{"compound": "Cr1 Ru2 Sr1 (111) surface", "space_group": "No. 221", "method": "ML-r2SCAN meta-GGA", "surface energy [J/m2]": 0.76}
{"compound": "CuZn(110) on NaCl(110) (rock salt structure)", "method": "ML-r2SCAN+rVV10 with HSE06 band edges", "electron barrier [eV]": 2.98}
{"compound": "film of cubic VTc(111) on hexagonal GaS(0001)", "method": "ML-r2SCAN+rVV10 with HSE06 band edges", "remark": "this method failed a lab check", "electron barrier [eV]": 0.69}
{"compound": "Sc5Hf2N7", "space_group": "R-3m", "system": "(10-17) surface", "method": "ML-r2SCAN meta-GGA", "surface energy [J/m2]": 1.76}
{"compound": "Ca1 Pd4 Si3", "space_group": "No. 11", "method": "ML-r2SCAN meta-GGA", "remark": "without LO-TO splitting", "highest zone-center phonon frequency [cm-1]": 393}
{"compound": "Ruddlesden-Popper Ca3Ti2O7", "system": "Ca–Ti antisite pair, charge: 0", "method": "ML-r2SCAN meta-GGA", "energy to exchange two nearby atoms [eV]": 2.47}
{"compound": "KLaTe4", "space_group": "P4/nbm", "system": "(101) surface, from the bulk band edges", "method": "ML-r2SCAN+rVV10", "ionization energy [eV]": 4.15}
{"compound": "Cs2Pd3S4", "space_group": "Fmmm", "system": "(113) surface", "method": "ML-r2SCAN+rVV10", "surface energy [J/m2]": 0.41}
{"compound": "cubic Pt(111) on top of cubic LiGa(111)", "method": "ML-r2SCAN+rVV10", "remark": "this method failed a lab check", "work of separation [J/m²]": 3.01}
{"compound": "β-Al0.75In0.5Ga0.75O3/β-In0.25Ga1.75O3 on β-AlGaO3(010)", "method": "an ML model of a dielectric-dependent hybrid+SOC", "remark": "this method failed a lab check", "electron barrier from the first layer into the second [eV]": -0.16}
{"compound": "Nb3Pt on Ge(111)", "method": "ML-r2SCAN meta-GGA", "interface energy [J/m²]": 0.58}
{"compound": "Ag6 Mg1 Mo10 O33", "space_group": "No. 1", "method": "ML-r2SCAN+U", "estimated band gap [eV]": 1.48}